Surrogate-model predictions

{"compound": "InBi(001) (P4/nmm) covered by ThN(111) (Fm-3m)", "method": "estimated r²SCAN+rVV10", "interfacial work of separation [J m-2]": 1.79}
{"compound": "ZnCl2(010) (Pna21) covered by CdZnTe2(001) (P-4m2) [zincblende (100)]", "method": "estimated r²SCAN+rVV10", "interfacial work of separation [J m-2]": 0.66}
{"compound": "Y6WO12(10-11) (R-3) covered by Ga2O3(0001) (R-3c)", "method": "estimated r²SCAN+rVV10", "interfacial work of separation [J m-2]": 2.3}
{"compound": "BaHCl(001) (P4/nmm) covered by Si(100) (Fd-3m)", "method": "estimated r²SCAN+rVV10", "interfacial work of separation [J m-2]": 0.42}
{"compound": "PrScO3(001) (Pnma) covered by SnO2(100) (P42/mnm)", "method": "estimated r²SCAN+rVV10", "interfacial work of separation [J m-2]": 2.42}
{"compound": "CoB(110) (Pnma) covered by Ti3Se4(10-10) (P63/m)", "method": "estimated r²SCAN+rVV10", "interfacial work of separation [J m-2]": 2.29}
{"compound": "ScPt3(110) (Pm-3m) covered by HoS(100) (Fm-3m)", "method": "estimated r²SCAN+rVV10", "interfacial work of separation [J m-2]": 2.93}
{"compound": "CaMoO4(112) (I41/a) covered by W5Si3(110) (I4/mcm)", "method": "estimated r²SCAN+rVV10", "remark": "this method failed a lab check: work of separation", "interfacial work of separation [J m-2]": 1.3}
{"compound": "OsP2(001) (Pnnm) covered by HgIn(01-12) (R-3m)", "method": "estimated r²SCAN+rVV10", "remark": "this method failed a lab check: work of separation", "interfacial work of separation [J m-2]": 1.83}
{"compound": "SrY2O4(100) (Pnma) covered by Ba2CaWO6(101) (I4/m)", "method": "estimated r²SCAN+rVV10", "interfacial work of separation [J m-2]": 1.16}
{"compound": "I4/mmm Pa(110) on P6/mmm YGa2(0001)", "method": "estimated r²SCAN+rVV10", "interfacial work of separation [J m-2]": 2.9}
{"compound": "PrN(100) (Fm-3m) covered by CrB(111) (Cmcm)", "method": "estimated r²SCAN+rVV10", "remark": "this method failed a lab check: work of separation", "interfacial work of separation [J m-2]": 1.77}
{"compound": "SiGe(110) (F-43m) covered by SrMoO4(001) (I41/a)", "method": "estimated r²SCAN+rVV10", "interfacial work of separation [J m-2]": 0.74}
{"compound": "PbClF(001) (P4/nmm) covered by TiSb2(110) (I4/mcm)", "method": "estimated r²SCAN+rVV10", "remark": "this method failed a lab check: work of separation", "interfacial work of separation [J m-2]": 0.54}
{"compound": "BaHCl(001) (P4/nmm) covered by NbC(100) (Fm-3m)", "method": "estimated r²SCAN+rVV10", "remark": "this method failed a lab check: work of separation", "interfacial work of separation [J m-2]": 0.51}
{"compound": "ThNi2(10-10) (P6/mmm) covered by YGe(010) (Cmcm)", "method": "estimated r²SCAN+rVV10", "interfacial work of separation [J m-2]": 3.95}
{"compound": "BaO2(110) (I4/mmm) covered by Gd3GaO6(110) (Cmc21)", "method": "estimated r²SCAN+rVV10", "interfacial work of separation [J m-2]": 0.98}
{"compound": "ScB2(10−11) (aluminium diboride structure)–Sr(111) interface", "method": "estimated r²SCAN+rVV10", "remark": "this method has passed no lab check, and failed one on pairs that react", "interfacial work of separation [J m-2]": 1.56}
{"compound": "Ge(100) (Fd-3m) covered by WN(0001) (P-6m2)", "method": "estimated r²SCAN+rVV10", "remark": "this method failed a lab check: work of separation", "interfacial work of separation [J m-2]": 3.4}
{"compound": "TaO2(101) (P42/mnm) covered by PdHg(110) (P4/mmm)", "method": "estimated r²SCAN+rVV10", "interfacial work of separation [J m-2]": 1.52}
{"compound": "Ni(001) on MoN-ended MoN(11−20) (δ-MoN structure)", "method": "estimated r²SCAN+rVV10", "remark": "this method has passed no lab check, and failed one on pairs that react", "interfacial work of separation [J m-2]": 3.78}
{"compound": "MgF2(101) (P42/mnm) covered by LaRu2(111) (Fd-3m)", "method": "estimated r²SCAN+rVV10", "remark": "this method failed a lab check: work of separation", "interfacial work of separation [J m-2]": 0.87}
{"compound": "InAs(110) (F-43m) covered by LaCuO3(11-20) (R-3c)", "method": "estimated r²SCAN+rVV10", "remark": "this method failed a lab check: work of separation", "interfacial work of separation [J m-2]": 1.5}
{"compound": "Au(111) (Fm-3m) covered by BaAg2(121) (Imma)", "method": "estimated r²SCAN+rVV10", "interfacial work of separation [J m-2]": 1.9}
{"compound": "Fm-3m Rb2O(110) on Pm-3m BaSnO3(110)", "method": "estimated r²SCAN+rVV10", "interfacial work of separation [J m-2]": 0.96}
{"compound": "KMgH3(110) (Pm-3m) covered by PtIn2(110) (Fm-3m)", "method": "estimated r²SCAN+rVV10", "remark": "this method failed a lab check: work of separation", "interfacial work of separation [J m-2]": 0.99}
{"compound": "SrZn2P2(0001) (P-3m1) covered by TmAu(100) (Pm-3m)", "method": "estimated r²SCAN+rVV10", "remark": "this method failed a lab check: work of separation", "interfacial work of separation [J m-2]": 2.12}
{"compound": "Mo2N(101) (I41/amd) covered by La(100) (Fm-3m)", "method": "estimated r²SCAN+rVV10", "interfacial work of separation [J m-2]": 3.43}
{"compound": "GeO2(0001) (quartz structure)–Pd(111) interface", "method": "estimated r²SCAN+rVV10", "remark": "this method failed a lab check: a work of adhesion's change between two substrates", "interfacial work of separation [J m-2]": 0.59}
{"compound": "Ta2N(10-10) (P-31m) covered by Ti3Se4(10-10) (P63/m)", "method": "estimated r²SCAN+rVV10", "interfacial work of separation [J m-2]": 2.05}
{"compound": "Ti5Si3(10-10) (P63/mcm) covered by YB2(10-11) (P6/mmm)", "method": "estimated r²SCAN+rVV10", "interfacial work of separation [J m-2]": 3.35}
{"compound": "Fm-3m NiSi2(111) on P-6m2 MoP(10-11)", "method": "estimated r²SCAN+rVV10", "interfacial work of separation [J m-2]": 2.77}